ML estimates for known or invented materials (not calculations):

K4Rb4Al8Si7Sn (space group R3m), (01-18) surface
functional: ML-r2SCAN
vacuum work function: 2.78 eV

Fe4GaAs3 (space group Pmmm), neutral Ga vacancy, Ga-rich
functional: ML-r2SCAN
energy of formation: 0.92 eV